Estimated by a model fitted to DFT

P63mc GaN(0001)A on Pnma BaCO3(001) | ML-estimated r2SCAN+rVV10 | work of separation 1.2 J/m²
cubic ZnS(110) grown on monoclinic LaTaO$_4$(001) | ML-estimated r2SCAN+rVV10 | work of separation 0.9 J/m²
hexagonal Co(10$\bar{1}$1) grown on rhombohedral Ni$_3$C(11$\bar{2}$3) | ML-estimated r2SCAN+rVV10 | work of separation 4.3 J/m²
tetragonal AgInSe$_2$(101) grown on cubic ThO$_2$(111) | ML-estimated r2SCAN+rVV10 | work of separation 0.4 J/m²
trigonal CaCd$_2$Sb$_2$(0001) grown on cubic GaAs(111)B | ML-estimated r2SCAN+rVV10 | work of separation 1.1 J/m²
I4/m Zr5Te4(110) on Pnma SrRuO3(100) | ML-estimated r2SCAN+rVV10 | work of separation 1.7 J/m²
P6/mmm TiB2(10-12) on F-43m ScPtSb(100) | ML-estimated r2SCAN+rVV10 (remark: this method failed a lab check: work of separation) | work of separation 3 J/m²
face-centered cubic Th(111) grown on 1T-PtTe$_2$(0001) | ML-estimated r2SCAN+rVV10 | work of separation 1.8 J/m²
H-phase Ti$_2$AlN(0001) grown on trigonal SrMg$_2$As$_2$(10$\bar{1}$1) | ML-estimated r2SCAN+rVV10 (remark: this method failed a lab check: work of separation) | work of separation 1.9 J/m²
CsCl-type PrMg(100) grown on trigonal Sm$_2$O$_2$S(0001) | ML-estimated r2SCAN+rVV10 (remark: this method failed a lab check: work of separation) | work of separation 1.9 J/m²
Fm-3m Cu(110) on Fd-3m LaRh2(110) | ML-estimated r2SCAN+rVV10 | work of separation 3.2 J/m²
trigonal SnSe$_2$(0001) grown on rhombohedral YI$_3$(0001) | ML-estimated r2SCAN+rVV10 | work of separation 0.2 J/m²
orthorhombic LaRh(001) grown on rhombohedral Ni$_3$S$_2$(01$\bar{1}$2) | ML-estimated r2SCAN+rVV10 | work of separation 2.7 J/m²
hexagonal Zr$_5$Ge$_3$(10$\bar{1}$0) grown on monoclinic ZrTe$_3$(10$\bar{1}$) | ML-estimated r2SCAN+rVV10 | work of separation 2.5 J/m²
β-Ta$_2$N(0001) grown on hexagonal MoTe$_2$(0001) | ML-estimated r2SCAN+rVV10 (remark: this method failed a lab check: work of separation) | work of separation 1.6 J/m²
cubic Mo$_3$Ga(100) grown on cubic VH$_2$(111) | ML-estimated r2SCAN+rVV10 | work of separation 3.2 J/m²
body-centered cubic K(100) grown on trigonal Sc$_2$C(0001) | ML-estimated r2SCAN+rVV10 | work of separation 0.7 J/m²
cubic PrH$_2$(111) grown on FeB-type ZrGe(010) | ML-estimated r2SCAN+rVV10 | work of separation 1.8 J/m²
Ta(110) on β-NaFeO2-type MgSiN$_2$(100) | ML-estimated r2SCAN+rVV10 (remark: this method failed its lab check) | work of separation 2.7 J/m²
cubic ThN(100) grown on hexagonal TaB$_2$(10$\bar{1}$1) | ML-estimated r2SCAN+rVV10 | work of separation 2.2 J/m²
γ-Ni(100) grown on cubic VH$_2$(110) | ML-estimated r2SCAN+rVV10 | work of separation 3.9 J/m²
cubic ZrRu(110) grown on cubic SiC$_2$N$_4$(111) | ML-estimated r2SCAN+rVV10 (remark: this method failed a lab check: work of separation) | work of separation 2 J/m²
cubic Nb$_3$Pt(110) grown on monoclinic InTaO$_4$(110) | ML-estimated r2SCAN+rVV10 (remark: this method failed a lab check: work of separation) | work of separation 3.2 J/m²
trigonal Ti$_3$O(10$\bar{1}$1) grown on hexagonal V$_2$AlC(0001) | ML-estimated r2SCAN+rVV10 | work of separation 4.2 J/m²
Pm-3m LaB6(111) on Fm-3m Cu(100) | ML-estimated r2SCAN+rVV10 | work of separation 2.3 J/m²
P21/m MoTe2(001) on Pmna PdP2O6(010) | ML-estimated r2SCAN+rVV10 (remark: this method failed a lab check: work of separation) | work of separation 0.3 J/m²
face-centered cubic Au(111) grown on rhombohedral RbTbS$_2$(10$\bar{1}$4) | ML-estimated r2SCAN+rVV10 (remark: this method failed a lab check: work of separation) | work of separation 0.8 J/m²
Sc(0001) on YB-terminated aluminium diboride-type YB$_2$(11$\bar{2}$1) | ML-estimated r2SCAN+rVV10 (remark: this method has passed no lab check, and failed one on pairs that react) | work of separation 3.2 J/m²
rutile-type RuO$_2$(101) grown on cubic LaCd(100) | ML-estimated r2SCAN+rVV10 | work of separation 4.9 J/m²
B2 PrHg(111) grown on cubic K$_2$Se(111) | ML-estimated r2SCAN+rVV10 (remark: this method failed a lab check: work of separation) | work of separation 0.8 J/m²
body-centered cubic Nb(111) grown on hexagonal Zr$_5$Al$_3$C(0001) | ML-estimated r2SCAN+rVV10 | work of separation 4.5 J/m²
Ta(110) on GeO$_2$(0001) (quartz type) | ML-estimated r2SCAN+rVV10 (remark: this method failed a lab check: a work of adhesion's change between two substrates) | work of separation 2.1 J/m²